These calculated values have been blurred a little, so none is exact

Task: estimate the approximate r²SCAN result for Mn migration by the interstitial mechanism in WS2 (P63/mmc) (bulk 2H, charge +2, unpaired electrons: 5).
Answer: 2D migration barrier in the (0 0 1) plane 0.71 eV

Task: estimate the approximate r²SCAN result for Fe migration by the interstitial mechanism in Ga2O3 (C2/m) (β-phase, charge +2, unpaired electrons: 4).
Answer: E<sub>mig</sub> along [0 1 0] 0.48 eV

Q: What does approximate r²SCAN give for vacancy-assisted diffusion of substitutional As on Ge sites in germanium (doubly negative, unpaired electrons: 1) (remark: At the lowest form or the saddle a carrier is only weakly bound, and spreads over much of the supercell; The program warned of excitonic_instability at the lowest form or on the highest hop, so an electronic state may not be the lowest)?
A: The 3D migration barrier is 0.79 eV.